Surrogate-model predictions

Pm-3m SmRh(110)/P3121 GaAsO4(01-12); ML-r²SCAN+rVV10 (remark: this method failed a lab check: work of separation); ideal work of separation 2.71 J/m^2
P4/mmm MnPt(001) on Pm-3m TbZn(100); ML-r²SCAN+rVV10; ideal work of separation 3.15 J/m^2
R-3m LiRhO2(0001)/4H SiC(0001)A; ML-r²SCAN+rVV10; ideal work of separation 3.14 J/m^2
Pnnm PtGe2(010)/I4/mmm Gd2BiO2(103); ML-r²SCAN+rVV10; ideal work of separation 1.19 J/m^2
Pm-3m FeNi3(111)/P42/nmc HfO2(001); ML-r²SCAN+rVV10 (remark: this method failed a lab check: work of separation); ideal work of separation 1.55 J/m^2
C2/c ZrMo2O8(11-1)/P42/mnm ZnF2(110); ML-r²SCAN+rVV10; ideal work of separation 0.83 J/m^2
I4/mcm Hf2Si(001)/Fm-3m Fe3Al(100); ML-r²SCAN+rVV10; ideal work of separation 4.62 J/m^2
Fm-3m YB12(100)/R-3c LaCuO3(11-20); ML-r²SCAN+rVV10; ideal work of separation 3.19 J/m^2
Fm-3m KH(100)/P-3m1 Nd2O2S(0001); ML-r²SCAN+rVV10; ideal work of separation 0.4 J/m^2
TiN(001) on YAlO3(010) (orthorhombic perovskite structure); ML-r²SCAN+rVV10 (remark: this method failed a lab check: a work of adhesion's change between two substrates); ideal work of separation 2.02 J/m^2
interface between Pt(001) and MoC(10−11) (tungsten carbide type); ML-r²SCAN+rVV10 (remark: this method has passed no lab check, and failed one on pairs that react); ideal work of separation 4.87 J/m^2
P63mc CdSe(10-10)/P63mc BeO(11-20); ML-r²SCAN+rVV10; ideal work of separation 0.29 J/m^2
Pm-3m RbGeI3(100)/Fd-3m MgAl2O4(100); ML-r²SCAN+rVV10; ideal work of separation 0.72 J/m^2
Fm-3m Rh(100) on Pnma NaMgF3(010); ML-r²SCAN+rVV10 (remark: this method failed a lab check: work of separation); ideal work of separation 0.78 J/m^2
Cmcm Ta3N5(001)/Ima2 Ca2Ga2O5(010); ML-r²SCAN+rVV10; ideal work of separation 1.87 J/m^2
Fm-3m Al(100) on C2/m Ni3Sn4(20-1); ML-r²SCAN+rVV10; ideal work of separation 2.24 J/m^2
P4/mbm V3B2(100)/Im-3m Nb(100); ML-r²SCAN+rVV10; ideal work of separation 5.02 J/m^2
P6/mmm LaZn5(10-10) on F-43m CdTe(110); ML-r²SCAN+rVV10 (remark: this method failed a lab check: work of separation); ideal work of separation 1.26 J/m^2
P21/c Pd7Se2(100)/Fd-3m LaRu2(111); ML-r²SCAN+rVV10; ideal work of separation 3.47 J/m^2
Fm-3m Ag(110)/P6/mmm MgB2(0001); ML-r²SCAN+rVV10; ideal work of separation 2.44 J/m^2
F-43m ZnSe(111)B/R-3m La2GeI2(0001); ML-r²SCAN+rVV10; ideal work of separation 0.27 J/m^2
Pm-3m Sc3InN(110)/Cmcm Pd3S(001); ML-r²SCAN+rVV10; ideal work of separation 3.9 J/m^2
Fm-3m LaSe(100)/I41md NbAs(101); ML-r²SCAN+rVV10; ideal work of separation 2.06 J/m^2
Im-3m Nb(110)/P6/mmm ZrB2(11-20); ML-r²SCAN+rVV10; ideal work of separation 4.56 J/m^2